Estimated by a model fitted to DFT

surrogate r2SCAN+rVV10 gives Be(101̄0) [P6₃/mmc] on HfS₂(0001) [P3̄m1] (remark: this method failed a lab check: work of separation) a work of separation of 0.54 J/m². surrogate r2SCAN+rVV10 gives NbIr(110) [P4/mmm] on GeTe(110) [Fm3̄m] (remark: this method failed a lab check: work of separation) a work of separation of 2.76 J/m².